compound  space group  system  functional  ionization potential [eV]
Ba2MgMoO6  R3m, rhombohedral  (01-18) surface, from the bulk band edges  ML-HSE06  6.7
LaZnSbO  R-3m, rhombohedral  (0001) surface, from the bulk band edges  ML-r2SCAN+U  3.8
beta-zirconium oxide phosphate  -  (100) surface, from the bulk band edges  ML-r²SCAN  8.1
ZnIn4As4S  P-3m1, trigonal  (10-10) surface, from the bulk band edges  ML-HSE06  5.1
GaF (gallium monofluoride)  P41212, tetragonal  (110) surface, from the bulk band edges  ML-HSE06  4.9
Sr6HfO8  Fm-3m, cubic  (321) surface, from the bulk band edges  ML-HSE06  4.7
Zr2O3F2  P-1  (1-10) surface, from the bulk band edges  ML-r2SCAN+rVV10  7.5
TeSe2  P2  (101) surface, from the bulk band edges  ML-r2SCAN+rVV10  5.2